This document contains no calculations or measurements, only machine-learned estimates of what each named method would give. Some random noise has been added.

In the case of the Ta(110)/Al-ended Ti2AlN(0001) (211 MAX structure) interface after the addition of 2.6 atoms/nm² of O (remark: this method has passed no lab check, and failed one on pairs that react), the relaxed film-substrate work of separation from estimated r2SCAN+rVV10 is 3.1 J/m².
The estimated r2SCAN+rVV10 result for the relaxed work of adhesion of Ru(0001) on MgO(001) (rock salt structure) with C at an areal density of 9.1 nm^-2 where the two meet (remark: this method failed a lab check: a work of adhesion's change between two substrates) is 1.0 J/m².
Result for NbN(001) (rock salt structure) covered first with 12.4 P atoms per square nanometre and then with Pd(001) (remark: this method has passed no lab check, and failed one on pairs that react), estimated r2SCAN+rVV10 level, impurity-modified work of separation: 1.66 J/m².
For the interfacial work of separation for an overlayer of Ni(111) on rock salt-type TaN(001) with 12.5 atoms/nm² of Si at the buried interface (remark: not checked against measurements), the estimated r2SCAN value is about 2.3 J/m2.
For a system consisting of Cu(111) on N-ended TaN(10-12) (tungsten carbide structure) with C at a coverage of 0.40 ML where the two meet (remark: this method has passed no lab check, and failed one on pairs that react), the estimated r2SCAN+rVV10 impurity-modified work of separation is 1.9 J/m².
In estimated r2SCAN, the work of separation (relaxed separated slabs minus the joined interface, per unit area, with the impurity on its preferred side) associated with Al-ended LiAlO2(101) (γ-LiAlO2 structure) covered first with 9.6 atoms of Si per square nanometre and then with In(101) (remark: not checked against measurements) is 1.2 J/m2.
Entry for the In(101)/tetragonal zirconia-type HfO2(101) stack with O at 1/3 monolayer coverage between the layers (remark: not checked against measurements): estimated r2SCAN relaxed interfacial work of separation = 1.0 J/m².
Estimated r2SCAN+rVV10 | Sc-ended aluminium diboride-type ScB2(0001) coated with Bi(0001), with S at 9.9 atoms per nm² at the boundary (remark: this method has passed no lab check, and failed one on pairs that react) | work of adhesion (energy per area to part the interface into relaxed surfaces, leaving the impurity where the energy is lower) | 0.52 J/m²
